# Predictions of a model fitted to DFT for possibly hypothetical materials (not calculations)

[ML-r²SCAN] tetragonal Ra2CoNbO6 [#139]: energy separation to the next valence band of the same spin = 0.00 eV
[ML-r2SCAN+rVV10 shifted to the HSE06 gap] monoclinic AgBrCl4 [#15]: estimated E_onset − E_g = 0.17 eV
[ML-r²SCAN] trigonal CdZnSeTe [#156]: maximum energy harvesting figure of merit = 0.4 GPa
[ML-r²SCAN] triclinic Sr2Lu2AgSe2O12 [#2]: estimated dE_g/d ln V = -0.6 eV